# Estimates from a network trained on simulations for known or invented materials (not simulated directly)

[ML-r2SCAN] rhombohedral Fe4NbGa2 (R-3m, rhombohedral): interband ε2 (3 eV) = 17
[ML-r2SCAN] orthorhombic Sr4PdZn3 (Pmm2, orthorhombic): interband ε2 (0.5 eV) = 68
[ML-r2SCAN+rVV10] trigonal Rb4Ni3PtBr12 (P3m1, trigonal): Debye temperature of the mean phonon frequency = 203 K
[ML-r2SCAN+U and HSE06] monoclinic Rb3MgCoAs2O11 (P2_1, monoclinic): largest shear d = 11 pC/N
[ML-r2SCAN] trigonal V4Fe2Ga3 (P-3m1, trigonal): absorption of a small sphere in water (700 to 1350 nm) = 4.0 μm²/μm³
[ML-r2SCAN] In2ZnGa3 (Pmm2): interband ε2 (2 eV) = 22
[ML-r2SCAN+rVV10, against HSE06's band edges] tetragonal Sr2ZnP2 (I4/mmm, tetragonal), point defect Sc(Zn): defect's deepest level, from the nearer band edge = 0.38 eV
[ML-r2SCAN+rVV10] Y3HgSe2 (Immm): absorption of a small sphere in water (700 to 1350 nm) = 9 μm²/μm³
[ML-r2SCAN+rVV10] orthorhombic Bi2GeS4 (Pnma, orthorhombic): vibrational free energy (298 K) = -37 meV/atom
[ML-r2SCAN] hexagonal Tb2RhSi3 (P6_3/mmc, hexagonal): density = 7.4 g/cm³
[ML-r2SCAN+rVV10 shifted to the HSE06 gap] monoclinic C12H14Br2NiSe4 (C2/c, monoclinic): refractive index at long wavelengths = 2.1
[ML-r2SCAN shifted to the HSE06 gap with spin–orbit coupling] tetragonal YBiOSe2 (P4/nmm, tetragonal): refractive index at 589 nm (along c) = 3.2
[ML-r2SCAN] orthorhombic SrCa2O3 (Immm, orthorhombic): hole density of states mass = 2.6 m_e
[ML-r2SCAN] tetragonal Rh9Ir2Pd (P4/mmm, tetragonal): interband ε2 (5 eV) = 4.0
[ML-r2SCAN] LaY2Ag3In3 (Amm2): rms Fermi velocity = 4.1 ×10⁵ m/s
[ML-r2SCAN] rhombohedral AgMn3Cr8S16 (R3m, rhombohedral): states at Fermi level with spin-orbit coupling = 0.27 per eV per atom